Estimates from a network trained on simulations for real and hypothetical materials (not simulated directly).

When In0.5Al0.5P/In0.375Ga0.625As on In0.375Al0.625As(001) is calculated with ML-HSE06 + SOC (remark: this method failed a lab check), the ΔEv (first layer relative to the second layer) is -0.6 eV.
When In0.4375Al0.5625As/ZnSe0.4375Te0.5625 on InP(001) is calculated with ML-HSE06 + SOC (remark: this method failed a lab check), the ΔEv (first layer relative to the second layer) is 0.0 eV.
We ran ML-HSE06 + SOC on In0.125Ga0.875Sb/In0.4375Al0.5625As on GaSb(001) (remark: this method failed a lab check) and found that its ΔEv (first layer relative to the second layer) is 0.8 eV.
We ran ML-HSE06 + SOC on the junction between AlGaAs (93.75% Al) and ZnCdS (62.5% Zn) on a (110) ZnSe substrate (remark: this method failed a lab check) and found that its ΔEv (first layer relative to the second layer) is 1.2 eV.
We ran ML-HSE06 + SOC on the junction between InGaN (31.25% In) and In0.25Al0.4375Ga0.3125N on a (0001) AlN substrate (remark: this method failed a lab check) and found that its ΔEv (first layer relative to the second layer) is 0.4 eV.
When the junction between Hg0.0625Zn0.9375S0.8125Te0.1875 and AlAsSb (12.5% Sb) on a (110) GaAs substrate is calculated with ML-HSE06 + SOC (remark: this method failed a lab check), the ΔEv (first layer relative to the second layer) is -0.7 eV.
When Al0.1875Ga0.8125As/In0.5625Al0.0625Ga0.375P on InP(001) is calculated with ML-HSE06 + SOC (remark: this method failed a lab check), the ΔEv (first layer relative to the second layer) is 0.4 eV.
We ran ML-HSE06 + SOC on the junction between AlGaAs (31.25% Al) and GaAsP (12.5% P) on a (001) AlAs0.0625P0.9375 substrate (remark: this method failed a lab check) and found that its ΔEv (first layer relative to the second layer) is -0.1 eV.
When the junction between CdMgSe (62.5% Cd) and InGaSb (6.25% In) on a (001) Zn0.75Cd0.25Te substrate is calculated with ML-HSE06 + SOC (remark: this method failed a lab check), the ΔEv (first layer relative to the second layer) is -1.7 eV.
We ran ML-HSE06 + SOC on the junction between AlPSb (62.5% Sb) and InP on a (110) InP substrate (remark: this method failed a lab check) and found that its ΔEv (first layer relative to the second layer) is 0.5 eV.
We ran ML-HSE06 + SOC on the junction between InGaSb (31.25% In) and AlGaSb (81.25% Al) on a (001) In0.5Al0.5Sb substrate (remark: this method failed a lab check) and found that its ΔEv (first layer relative to the second layer) is 0.3 eV.
We ran ML-HSE06 + SOC on Si0.21875Ge0.78125/Si0.28125Ge0.71875 on Si0.5Ge0.5(001) (remark: this method failed a lab check) and found that its ΔEv (first layer relative to the second layer) is 0.1 eV.
When the junction between InGaAs (56.25% In) and InGaP (50% In) on a (001) InP substrate is calculated with ML-HSE06 + SOC (remark: this method failed a lab check), the ΔEv (first layer relative to the second layer) is 0.3 eV.
We ran ML-HSE06 + SOC on GaAs0.4375P0.5625/Al0.5Ga0.5As on GaP(001) (remark: this method failed a lab check) and found that its ΔEv (first layer relative to the second layer) is -0.1 eV.
When In0.3125Ga0.6875As0.375P0.625/In0.125Ga0.875As on GaAs(001) is calculated with ML-HSE06 + SOC (remark: this method failed a lab check), the ΔEv (first layer relative to the second layer) is -0.3 eV.
When the junction between InAlN (12.5% In) and AlGaN (56.25% Al) on a (10−10) In0.0625Al0.9375N substrate is calculated with ML-HSE06 + SOC (remark: this method failed a lab check), the ΔEv (first layer relative to the second layer) is -0.1 eV.